ML-estimated mean atomic volume (SrPr2ZnO5): 14.49 Å³
ML-estimated heat of formation (SrCuTe3): -0.83 eV per atom
ML-estimated mean atomic volume (Ce9W16F3): 19.86 Å³
ML-estimated highest zone-centre phonon frequency (YbMnSb2O7): 927 cm-1
ML-estimated Debye characteristic temperature (Sn0.6Zn0.4Te): 180 kelvin
ML-estimated bulk modulus K (Cu31Sn20 (I4/mcm, no. 140)): 75 GPa
ML-estimated heat of formation (PtBr2): -0.35 eV per atom
ML-estimated bandgap (Ga0.68In0.32As0.1Sb0.9): 0.35 eV
ML-estimated phonon thermal conductivity (Sm4TePt): 1.17 W m⁻¹ K⁻¹
ML-estimated bandgap (Cr3Ni3Ge2S14): 0.52 eV
ML-estimated relative permittivity (Ca6MnO8): 12
ML-estimated Debye characteristic temperature (LuCu4Pt): 410 kelvin
ML-estimated bandgap (Ce3GaS6): 1.18 eV
ML-estimated bandgap (RbB15): 0.47 eV
ML-estimated bandgap (RbZrCoS3): 1.28 eV
ML-estimated bulk modulus K (B2Pt): 240 GPa